Estimates for ideal, clean interfaces

R-3m Ti<sub>8</sub>C<sub>5</sub>(01-15)/Fm-3m Au(111) junction / ML-estimated r2SCAN+rVV10 / work of separation 3.23 J/m2
Fmmm Cs<sub>2</sub>P<sub>3</sub>(001)/I-4 BAsO<sub>4</sub>(100) junction / ML-estimated r2SCAN+rVV10 / work of separation 0.62 J/m2
Pmna PdP2O6(010) on R-3m LiRhO2(10-14) / ML-estimated r2SCAN+rVV10 / work of separation 0.99 J/m2
I4/mcm CuAl<sub>2</sub>(110)/Pm-3m Ni<sub>3</sub>Si(111) junction / ML-estimated r2SCAN+rVV10 / work of separation 3.93 J/m2
I4/mmm SrO<sub>2</sub>(001)/R-3m Ba<sub>2</sub>NF(10-14) junction / ML-estimated r2SCAN+rVV10 / work of separation 0.68 J/m2
P63/mmc Sr(10-11) on Pmmn Cu3Al(001) / ML-estimated r2SCAN+rVV10 / work of separation 2.01 J/m2
Cmcm HfSi<sub>2</sub>(021)/Fm-3m Au(100) junction / ML-estimated r2SCAN+rVV10 / work of separation 2.61 J/m2
P-3m1 CaI2(0001) on Pna21 BeSiN2(010) / ML-estimated r2SCAN+rVV10 / work of separation 0.26 J/m2
Pm-3m HfIr<sub>3</sub>(100)/P-62m TaN(11-20) junction / ML-estimated r2SCAN+rVV10 / work of separation 3.83 J/m2
P6/mmm TaB<sub>2</sub>(10-11)/Imma Zn<sub>2</sub>SnO<sub>4</sub>(010) [spinel (110)] junction / ML-estimated r2SCAN+rVV10 (remark: this method failed a lab check: work of separation) / work of separation 2.65 J/m2
Pt(001) on a WO<sub>2</sub>(100) substrate / ML-estimated r2SCAN+rVV10 (remark: this method has passed no lab check, and failed one on pairs that react) / work of separation 2.26 J/m2
Fm-3m CdF<sub>2</sub>(111)/I4<sub>1</sub>/amd ZrSiO<sub>4</sub>(100) junction / ML-estimated r2SCAN+rVV10 / work of separation 1.35 J/m2
P42/mnm MgH2(100) on P42/mnm ZnF2(100) / ML-estimated r2SCAN+rVV10 / work of separation 2.18 J/m2
Cmcm Pd<sub>3</sub>S(110)/Imma Zn<sub>2</sub>SnO<sub>4</sub>(100) [spinel (110)] junction / ML-estimated r2SCAN+rVV10 (remark: this method failed a lab check: work of separation) / work of separation 1.75 J/m2
P6222 TaGe2(0001) on Ibam V6Si5(110) / ML-estimated r2SCAN+rVV10 / work of separation 3.4 J/m2
Fm-3m Rb<sub>2</sub>SnCl<sub>6</sub>(100)/I-42m Ag<sub>2</sub>BaGeS<sub>4</sub>(001) junction / ML-estimated r2SCAN+rVV10 / work of separation 0.26 J/m2
Fm-3m Au(110)/P-3m1 HfTe<sub>2</sub>(0001) junction / ML-estimated r2SCAN+rVV10 / work of separation 0.89 J/m2
P6<sub>3</sub>/mmc Zr<sub>3</sub>Al<sub>3</sub>C<sub>5</sub>(0001)/R-3 CaPdF<sub>6</sub>(01-12) junction / ML-estimated r2SCAN+rVV10 (remark: this method failed a lab check: work of separation) / work of separation 5.44 J/m2
Cmc2<sub>1</sub> Al<sub>4</sub>CO<sub>4</sub>(110)/Fm-3m K<sub>2</sub>Te(111) junction / ML-estimated r2SCAN+rVV10 / work of separation 0.71 J/m2
I2<sub>1</sub>3 Hg<sub>3</sub>S<sub>2</sub>Cl<sub>2</sub>(100)/Fd-3m C(100) junction / ML-estimated r2SCAN+rVV10 / work of separation 1.37 J/m2
P6/mmm LaGa<sub>2</sub>(0001)/Pnma Ni<sub>2</sub>Si(100) junction / ML-estimated r2SCAN+rVV10 / work of separation 3.12 J/m2
P6/mmm ScB2(11-20) on Im-3m Fe(111) / ML-estimated r2SCAN+rVV10 / work of separation 3.93 J/m2
R-3m B<sub>13</sub>C<sub>2</sub>(01-12)/P6<sub>3</sub>mc ZnO(11-20) junction / ML-estimated r2SCAN+rVV10 (remark: this method failed a lab check: work of separation) / work of separation 3.55 J/m2
Pm-3m HoRh(111) on I4/mcm TlInTe2(100) / ML-estimated r2SCAN+rVV10 (remark: this method failed a lab check: work of separation) / work of separation 1.9 J/m2
Os(0001) on an AlN(11−20) substrate / ML-estimated r2SCAN+rVV10 (remark: this method failed its lab check) / work of separation 2.27 J/m2
Fm-3m Au(100)/I4/m Ti<sub>5</sub>Se<sub>4</sub>(100) junction / ML-estimated r2SCAN+rVV10 / work of separation 1.43 J/m2
P6<sub>3</sub>/mmc MoTe<sub>2</sub>(0001)/6H SiC(0001)A junction / ML-estimated r2SCAN+rVV10 / work of separation 0.61 J/m2
Fd-3m ScNi<sub>2</sub>(100)/Fm-3m ZrN(100) junction / ML-estimated r2SCAN+rVV10 / work of separation 2.58 J/m2
Pnma TiSi(001)/I4<sub>1</sub>/a SrAu<sub>2</sub>O<sub>4</sub>(112) junction / ML-estimated r2SCAN+rVV10 (remark: this method failed a lab check: work of separation) / work of separation 3.64 J/m2
Pt(111) on a Ta-terminated Ta<sub>2</sub>AlC(0001) substrate / ML-estimated r2SCAN+rVV10 (remark: this method has passed no lab check, and failed one on pairs that react) / work of separation 6.01 J/m2
P-62m TaN(10-10) on Im-3m V(110) / ML-estimated r2SCAN+rVV10 / work of separation 5.25 J/m2
Pnma Ca<sub>2</sub>Si(011)/F-43m ScNiSb(110) junction / ML-estimated r2SCAN+rVV10 / work of separation 1.45 J/m2